Surrogate-model predictions

## monoclinic HfO2, S substituting for O next to one Co atom in an interstitial position
ML-HSE06 results
E_B (neutral): 0.44 eV

## bulk 2H-MoS2, Ge_Mo-Zr_Mo pair
ML-estimated HSE06 results
binding energy in the neutral charge state: 0.12 eV

## NiSi2, substitutional Fe on the Ni sublattice diffusing with a Ni vacancy, fluorite-type
surrogate r2SCAN results
energy barrier for diffusion (excluding formation): 3.88 eV

## alpha-Al2O3 (R-3c), substitutional Li on the Al site next to Fe occupying one Al site
surrogate HSE06 results
complex binding energy, Fe_Al(-1) + Li_Al(-2) → Fe_Al–Li_Al(-3): -0.83 eV

## TiO2, diffusing Ni interstitials in the +4 charge state, anatase
ML-HSE06 results
kinetic barrier to long-range diffusion: 1.18 eV

## cubic GaAs, Al on Ga's site next to C on Ga's site
ML-estimated HSE06 results
remark: shallow levels aren't counted
thermodynamic +1/-1 level above the valence band: 1.24 eV

## zinc-blende AlAs, Mg_Al substitutional defect next to one Li atom in place of a host Al atom
ML-predicted HSE06 results
remark: shallow levels aren't counted
transition level above valence band (0/-1): 0.13 eV

## wurtzite GaN, Te_N-N_i complex
surrogate HSE06 results
remark: shallow levels aren't counted
thermodynamic +1/0 level above the valence band: 1.7 eV

## TaN (P-6m2), Zr on the N site paired with a N vacancy, WC-type
ML-r2SCAN results
migration energy: 4.83 eV

## wurtzite BeO, Fe on Be's site next to Ta on Be's site
estimated HSE06 results
binding energy (positive if they attract) (Fe_Be(0) + Ta_Be(+2) → Fe_Be–Ta_Be(+2)): 0.47 eV

## rutile GeO2 (P42/mnm), nearest-neighbor pair of sulfur at an oxygen site and carbon substituting for germanium
ML-estimated HSE06 results
charge-conserving binding energy for C_Ge(0) + S_O(0) → C_Ge–S_O(0): 1.29 eV

## bixbyite In2O3, Ga on O's site next to P on In's site
ML-estimated HSE06 results
charge-conserving binding energy for Ga_O(+5) + P_In(+2) → Ga_O–P_In(+7): -1.04 eV

## hexagonal La2O3, Sc_La substitution beside sodium at a lanthanum site
ML-HSE06 results
binding energy of the pair in charge state -2: 0.16 eV

## cubic Y2O3 (Ia-3), C atom occupying an O site paired with Zn at an Y site
ML-predicted HSE06 results
remark: shallow levels aren't counted
ε(+1/-1) above the valence band maximum: 3.69 eV

## 2H-WS2 (P63/mmc), substitutional Si on the S site next to Nb occupying one W site
ML-predicted HSE06 results
binding energy with pair and constituents neutral: 0.2 eV

## wurtzite AlN (P63mc), Sn on the Al site next to a vacancy on the N site
estimated HSE06 results
remark: shallow levels aren't counted
-1/-2 level relative to the VBM: 4.76 eV

## LaAlO3 (R-3c), W_i^+6, rhombohedral
estimated r2SCAN results
migration enthalpy: 3.77 eV

## zinc-blende GaP (F-43m), Ba on the Ga site next to a Te atom occupying a P site
ML-HSE06 results
remark: shallow levels aren't counted
ε(+1/0) − E_V: 0.25 eV

## bulk hexagonal BN, S on N's site next to interstitial K
ML-estimated HSE06 results
remark: shallow levels aren't counted
transition level above valence band (+1/0): 3.66 eV

## tetragonal ZrO2, vacancy-mediated Ga_Zr (V_Zr partner) with charge -5
ML-estimated HSE06 results
long-range migration barrier: 2.8 eV

## InGaZnO4 (P2/m), nearest-neighbour pair of the Zn monovacancy and interstitial Ga, an ordered alloy
surrogate HSE06 results
remark: shallow levels aren't counted
transition level for +2/+1 relative to the VBM: 0.04 eV

## 3C-carborundum (F-43m), complex of a boron-on-silicon substitution and a vanadium interstitial defect
surrogate DFT-HSE06 results
binding energy of the complex (positive = bound) for Fermi energy at the conduction band edge: 1.64 eV

## α-quartz SiO2 (P3221), Cu_i-Na_i complex
ML-predicted HSE06 results
remark: shallow levels aren't counted
+2/0 level below the conduction band minimum: 3.32 eV

## monoclinic Ga2O3, Sn_Ga-Ga_i complex
ML-predicted HSE06 results
binding energy of the +2 complex: -0.23 eV